Predictions of a model fitted to DFT for materials that may not exist (not simulated directly)

formula & symmetry & theory & E_surf [J/m^2] \\
\hline
(001) CaNbRu surface & P4/nmm, No. 129 & ML-r2SCAN & 0.41 \\